Provenance: each value below was estimated by a machine-learned model emulating the named method, and none was calculated or measured. Some random noise has been added.

For the relaxed work of separation (cost per unit area of detaching the film, with the impurity on the more favourable face) for the K (110)/rock salt-type TaN (110) interface after the addition of sulfur at 5.7 atoms per nm² (remark: not checked against measurements), the surrogate DFT (r2SCAN) value is 1.7 J/m^2.
The entry for the CuAu (101)-on-ZnF2 (110) interface carrying fluorine at 2/3 monolayer coverage (remark: this method failed a lab check: a work of adhesion's change between two substrates) records the surrogate r²SCAN+rVV10 relaxed interfacial work of separation as 0.99 J/m^2.
Next is TiAl (101) bonded to tetragonal zirconia-type HfO2 (001) with a sheet density of 5.2e14 manganese atoms per cm² in between (remark: not checked against measurements), where surrogate DFT (r2SCAN) puts the impurity-modified work of separation at 1.3 J/m^2.
[surrogate DFT (r2SCAN)] The relaxed separation work for an interface holding 0.43 ML of sulfur between Ag (111) and C-terminated WC (0001) (remark: not checked against measurements) is 0.71 J/m^2.
Here the relaxed work of adhesion for an overlayer of Ag (111) on Ta3N5 (110) with 8.9 atoms/nm² of nitrogen at the buried interface (remark: not checked against measurements) is given by surrogate DFT (r2SCAN) as 0.1 J/m^2.
Within surrogate r²SCAN+rVV10, the relaxed film-substrate work of separation for the Ni (001)-on-N-terminated ε-TaN-type TaN (11-21) interface carrying 8.6 fluorine atoms per square nanometre (remark: this method has passed no lab check, and failed one on pairs that react) comes to 0.9 J/m^2.
The value we adopt for the surrogate DFT (r2SCAN) relaxed work of separation (cost per unit area of detaching the film, with the impurity on the more favourable face) of the Rh (111)/α-cristobalite-type SiO2 (101) interface after the addition of 1.2e15 atoms/cm² of hydrogen (remark: not checked against measurements) is 0.1 J/m^2.
For reference, the surrogate r²SCAN+rVV10 work of separation (relaxed separated slabs minus the joined interface, per unit area, with the impurity on its preferred side) for the Rh (001)/SnO2 (110) junction incorporating boron at an areal density of 4.7 nm^-2 (remark: this method failed a lab check: a work of adhesion's change between two substrates) is 2.3 J/m^2.
With surrogate DFT (r2SCAN), the work of separation for the Cu (111)/MoO2 (010) stack with 8.7e14 boron atoms per square centimetre between the layers (remark: not checked against measurements) is about 1.2 J/m^2.
The work of adhesion (energy per area to part the interface into relaxed surfaces, leaving the impurity where the energy is lower) obtained with surrogate DFT (r2SCAN) for In (101) in contact with ZnO (11-20) across an interface containing hydrogen at 5.2 atoms per nm² (remark: not checked against measurements) is 0.73 J/m^2.
If surrogate DFT (r2SCAN) is used for the In (101)/MgF2 (110) interface after the addition of boron at a coverage of 0.91 ML (remark: not checked against measurements), the resulting work of separation is 0.5 J/m^2.
Next is C54-type TiSi2 (010) covered first with nitrogen at a dose of 6.2e14 cm^-2 and then with Os (0001) (remark: this method has passed no lab check, and failed one on pairs that react), where surrogate r²SCAN+rVV10 puts the relaxed film-substrate work of separation at 3.2 J/m^2.
For the In (101)/VB (111) boundary decorated with 6.9 atoms/nm² of zirconium (remark: not checked against measurements), surrogate DFT (r2SCAN) gives the relaxed separation work (lower of the values for leaving the impurity on the film or on the substrate) as 2.67 J/m^2.
The relaxed separation work for the Rh (001)/bixbyite-type In2O3 (110) interface after the addition of an amount of fluorine equivalent to 0.42 ML (remark: not checked against measurements), according to surrogate DFT (r2SCAN), is 0.9 J/m^2.
